formula	space group	method	mean linear thermal expansion at 300 K [ppm/K]
MnCr4Te4Se4	R-3m	ML-r²SCAN+rVV10	12.6